These calculated values have been blurred a little, so none is exact

Q: What does approximate HSE06 give for the nearest-neighbour configuration of Lu substituting for Hf and substitutional Sn on the Hf site in monoclinic HfO2 [P21/c]?
A: The +1/0 thermodynamic level below the CBM is 5.78 eV.

Q: What does approximate HSE06 give for substitutional Cl on the O site paired with substitutional Sc on the Zr site at nearest-neighbour distance in monoclinic ZrO2?
A: The transition level above valence band (0/-1) is 4.93 eV.

Task: estimate the approximate HSE06 result for one Si atom in place of a host Al atom adjacent to Be on the Al sublattice in wurtzite AlN [P63mc].
Answer: reaction energy gain for Be_Al(-1) + Si_Al(+1) → Be_Al–Si_Al(0) 0.34 eV

Q: What does approximate HSE06 give for a single Be atom replacing Si adjacent to the Ga_Si substitutional defect in 4H-SiC?
A: The pair binding energy (Be_Si(-2) + Ga_Si(-1) → Be_Si–Ga_Si(-3)) is -1.05 eV.

Q: What does approximate HSE06 give for a nearest-neighbor pair of N in place of one C atom and Be on the C site in C [Fd-3m]?
A: The +1/0 thermodynamic level (from VBM) is -0.25 eV.

Q: What does approximate r2SCAN give for the Ni interstitial in the +2 charge state in Al2O3 [R-3c] (corundum, unpaired electrons: 2) (remark: By the program's test, r2SCAN's top is a crossing of two electronic states, and not a smooth saddle)?
A: The migration barrier (in all three dimensions) is 3.49 eV.

Q: What does approximate HSE06 give for one Be atom in place of a host Ga atom immediately neighbouring the V_As defect in zinc-blende GaAs [F-43m] (remark: v_As can rearrange into a lower defect)?
A: The binding energy of the 0 complex is 0.18 eV.

Q: What does approximate r2SCAN give for B(Ga) diffusing via V(Ga) in charge state -3 in β-Ga2O3?
A: The migration barrier (along [0 1 0]) is 1.85 eV.

Task: estimate the approximate HSE06 result for N on O's site next to Zn on Ga's site in InGaZnO4 [P2/m] (an ordered alloy).
Answer: ε(-1/-2) referenced to the valence band edge 2.68 eV

Q: What does approximate HSE06 give for the 1NN complex of a single O atom replacing N with F substituting for O in orthorhombic Si2N2O?
A: The ε(0/-2) above the valence band maximum is 5.58 eV.

Task: estimate the approximate r2SCAN result for interstitial Sb diffusion in SiO2 [P3221] (α-quartz, charge +3) (remark: The lowest form's or the saddle's largest moves, in the smaller cell and then in HSE06, add up to over 0.8 Å, so HSE06's value is less sure).
Answer: migration barrier (along [0 0 1]) 0.67 eV